Machine-learning estimates, not calculations

bixbyite Y2O3, F_O-Sn_Y pair by ML-HSE06 (remark: shallow levels aren't counted) -> -3/-4 level relative to the VBM 5.61 eV
4H-SiC in P63mc, complex of one B atom in place of a host Si atom and the F-on-C substitution at nearest-neighbour separation by estimated HSE06 -> binding energy associated with B_Si(-1) + F_C(+3) → B_Si–F_C(+2) 3.14 eV
monoclinic HfO2 in P21/c, substitutional As on the O sublattice next to substitutional Y on the Hf sublattice by estimated HSE06 (remark: shallow levels aren't counted) -> transition level above valence band (0/-2) 2.74 eV
anatase TiO2, Fe in place of one Ti atom next to interstitial C by surrogate HSE06 -> binding energy (Fermi level at the conduction band's bottom) 0.64 eV
monoclinic ZrO2, Na substituting for Zr next to interstitial Cu by ML-predicted HSE06 (remark: shallow levels aren't counted) -> energy of the 0/-1 transition above the valence band top 1.3 eV
bulk hexagonal BN, nearest-neighbour pair of an interstitial B atom and Na on the B sublattice by ML-predicted HSE06 -> Fermi-level-dependent binding energy at the conduction band's bottom 0.94 eV
diamond (C), Pd substituting for C paired with Pd substituting for C by ML-estimated HSE06 (remark: shallow levels aren't counted) -> +1/0 level, VBM-referenced 1.2 eV
zinc-blende ZnS, F_i-S_i pair by ML-HSE06 (remark: shallow levels aren't counted) -> transition level above valence band (0/-1) 1.01 eV
wurtzite ZnO, interstitial F atom immediately neighbouring the Sr_Zn substitutional defect by ML-predicted HSE06 -> pair binding energy (Sr_Zn(0) + F_i(-1) → Sr_Zn–F_i(-1)) 0.6 eV
La2O3, mobile interstitial Ta with charge +4, hexagonal by estimated r2SCAN -> activation energy for migration 1.87 eV
rutile GeO2, Te occupying one O site as a nearest neighbour of one Na atom in place of a host Ge atom by ML-estimated HSE06 (remark: shallow levels aren't counted) -> location of ε(+2/+1) above the valence band edge 1.12 eV
CaF2 in Fm-3m, first-neighbour pair formed by Mg on the Ca sublattice and Na occupying one Ca site by ML-estimated HSE06 -> binding energy for E_F pinned at mid-gap 0.16 eV
zinc-blende InP in F-43m, B on In's site next to a vacancy of P by surrogate HSE06 -> binding energy for E_F pinned at the valence band's top 0.45 eV
Si, interstitial Zr atom with charge 0, diamond-cubic by estimated HSE06 -> diffusion barrier 2.24 eV
TiN in Fm-3m, lithium migration by the vacancy mechanism, rock-salt, on Ti's site, paired with a vacancy of Ti by surrogate r2SCAN -> migration barrier 3.03 eV
alpha-SnO in P4/nmm, interstitial Cr next to interstitial H by estimated HSE06 (remark: shallow levels aren't counted) -> transition level above valence band (+3/+1) 0.2 eV